Machine-learning estimates for known or invented materials (not simulated directly).

Cd2 Mg1 Se3 [Cc], temp. 300 K | ML-r²SCAN+rVV10 | thermal diffusivity α (lattice only) 2.71 mm²/s
Ge7 Mg12 Sr2 [P-3] | ML-r²SCAN | longitudinal elastic wave velocity (vl) 5.56 km s⁻¹